Neural-network predictions for possibly hypothetical materials.

W(110)/1L MoS₂ junction; ML-r²SCAN+rVV10; work per unit area to rigidly separate the interface 1.91 J/m2
KFe2TaSe4 (space group Ama2), Fe vacancy; ML-r²SCAN+rVV10 with HSE06 band edges (remark: further charges may be stable); (0/−1) defect level above the top of the valence band 0.67 eV
V₆RhAs (space group Pm3̄, no. 200); ML-r2SCAN meta-GGA; Drude plasma energy ħΩ_p 2.77 eV
a-As₂₉Ge₁₃Se₂₉Te₂₉; ML-r2SCAN meta-GGA (remark: a learned potential made the glass); static dielectric constant ε0 14.8
Be(0001) on Ta-ended TaB2(0001) (aluminium diboride structure); ML-r²SCAN+rVV10 (remark: this method failed a lab check); ideal work of separation 4.78 J/m2
KTaO3/Ba0.5Sr0.5ZrO3 on BaZr0.75Hf0.25O3(001); an ML model of a dielectric-dependent hybrid+SOC (remark: this method failed a lab check); valence band offset Ev(KTaO₃) − Ev(Ba₀.₅Sr₀.₅ZrO₃) 0.51 eV
Sr3Si3Te8Au6S4 (space group C2/c); ML-HSE06 hybrid DFT; predicted E_gap 1.50 eV
a-Be₂Al₂O₅ on 4H-SiC; ML-r²SCAN with hybrid band edges (remark: a learned potential made the glass; this method failed a lab check); conduction band offset Ec(Be₂Al₂O₅) − Ec(4H-SiC) 1.45 eV
a-Si₀.₆₂Sc₀.₃₈O₁.₁₂₂N₀.₄₅₈; ML-HSE06 hybrid DFT (remark: a learned potential made the glass); predicted band gap Eg including band-tail states 4.29 eV
Sc₃Ag₃Sb₄ (space group I4̄3d, no. 220), sulfur at the silver position (S_Ag); ML-HSE06 hybrid DFT (remark: further charges may be stable); (0/−1) defect level above the top of the valence band 0.51 eV
amorphous 91.2ZrO₂–3.6Sc₂O₃–5.2TiO₂ (mol%); ML-r²SCAN+rVV10 (remark: a learned potential made the glass); energy of formation -3.67 eV atom⁻¹
Li6ScB3F17 (space group P212121); ML-r2SCAN meta-GGA (remark: without LO-TO splitting); highest Γ-point phonon frequency 1126 cm⁻¹
C₁₀H₄Cl₂N₂S (space group P1̄, no. 2); ML-r²SCAN+rVV10 (remark: without LO-TO splitting); highest Γ-point phonon frequency 3004 cm⁻¹
MnTa₃S₆ (space group P6₃22, no. 182); ML-r2SCAN meta-GGA; predicted E_gap 0.00 eV
Na₉In₃AgSb₅Te₂ (space group P4̄m2, no. 115); ML-r²SCAN and r²SCAN+rVV10; static εr 16.9
BAl7Te16O44 (space group P1); ML-r²SCANh; formation energy -1.67 eV atom⁻¹
Pd(111) coating on ruthenium diboride-structured RuB₂(110); ML-r²SCAN+rVV10 (remark: this method failed a lab check); ideal work of separation 4.13 J/m2
(101̄2)-oriented PdIrTeO₆ surface (space group P3̄1c, no. 163); ML-r2SCAN meta-GGA; surface energy per unit area 0.92 J/m2
Ti10OsSb5 (space group R3m); ML-r2SCAN meta-GGA; resistivity ρ at 300 K 168 μΩ·cm
monolayer TiS3 on TaN(100); ML-r²SCAN+rVV10 with HSE06 band edges (remark: this method failed a lab check); n-type barrier height 0.02 eV
Th₄Co₇Si₆ (space group P4̄2m, no. 111); ML-r2SCAN meta-GGA; compression modulus 135 GPa
C₁₆H₂₈Co₂N₂O₂₂P₄ (space group P1̄, no. 2); ML-HSE06 hybrid DFT; predicted E_gap 3.45 eV
Ti₆Mn₅Ag₁₀Sn₄O₃₅ (space group P3̄m1, no. 164); ML-r²SCAN+U; valence-band hole effective mass 3.3 m_0
CaSnO3 (space group R-3), Pm on Ca's site; ML-r²SCAN with HSE06 band edges (remark: further charges may be stable; 4f levels left out); (+1/0) defect level above the top of the valence band 4.70 eV
GeSb₃S₆ (space group P6₃/mcm, no. 193); ML-r2SCAN meta-GGA (remark: without LO-TO splitting); highest Γ-point phonon frequency 327 cm⁻¹
WSi₂(110)/1L BiOCl junction; ML-r²SCAN+rVV10 with HSE06 band edges (remark: this method failed a lab check); n-type barrier height -0.42 eV
Fe(100)/1L WSSe (S side down) junction; ML-r²SCAN+rVV10 with HSE06 band edges (remark: this method failed a lab check); n-type barrier height 0.44 eV
(130)-oriented Sr₅OS₄ surface (space group I4, no. 79); ML-r2SCAN meta-GGA; ionization energy 4.35 eV
(101̄2)-oriented Fe₂ScTe₂ surface (space group P3̄m1, no. 164); ML-r²SCAN+D4; surface energy per unit area 0.42 J/m2
BaNd2Mn2O7 (space group I4/mmm), Ba and Nd on each other's sites, charge: 0; ML-r²SCAN+U; formation energy of a pair of neighbouring anti-site defects 0.92 eV
(110)-oriented K₃Mo₄O₁₂ surface (space group Im3̄m, no. 229); ML-r2SCAN meta-GGA; surface energy per unit area 1.02 J/m2
Fe₆GaInN₂ (space group R3̄m, no. 166); ML-r2SCAN meta-GGA; predicted E_gap 0.00 eV